Neural-network predictions for materials that may not exist.

Calculations on Ba3MnSb2O9 (P-3m1) (at 300 K) with ML-r2SCAN+U yield a heat-capacity-weighted mean anharmonic linewidth relative to frequency (%) of 2.4.